Calculated results with some random noise added

We ran approximate HSE06 on iron at an aluminum site in α-Al2O3 and found that its thermodynamic charge transition level (+1/0) from the valence band is 1.58 eV.